Q: What does ML-DFT (r2SCAN) give for Rh3Rb2K6O8 (P-1)?
A: The E_form is -1.26 eV atom⁻¹.

Q: What does an ML model of the study of adsorption in HSE06 (starting from r²SCAN's structures) give for the (101) surface plane of cobalt disilicide (Pnnm)?
A: The hydrogen adsorption energy calculated with the HSE06 hybrid functional is -0.52 eV.

Q: What does ML-DFT (r2SCAN) give for Au2CuCd3Al3S9 (Cm) (temp. 300 K)?
A: The isotope-pure lattice thermal conductivity (LTC) is 0.62 W/mK.

Q: What does ML-DFT (r2SCAN) give for the (10-12) surface plane of ZrGa2ZnN4 (P3m1)?
A: The ionization potential is 4.77 eV.

Task: estimate the ML-r²SCAN+rVV10 result for the (021) surface plane of ZnY2Se4 (Cmcm).
Answer: ionization potential 5.96 eV

Task: estimate the ML-r²SCAN+rVV10 result for amorphous Si41As59 (remark: a learned potential made the glass).
Answer: energy of formation from the elements 0.00 eV atom⁻¹

Q: What does ML-r²SCAN+rVV10 give for NdMg2(111) [Fd-3m] grown on TiSi2(010) [Fddd], lattice match 2 (remark: this method failed a lab check)?
A: The work of separation W_sep is 2.43 J/m2.

Q: What does an ML model of the study of a defect (r²SCAN+rVV10, against HSE06's band edges) give for interstitial H in CuBS2 (Pca21) (remark: further charges may be stable)?
A: The energy of formation of the defect with the Fermi energy at the gap centre, in the growth limit that favours it is 1.68 eV.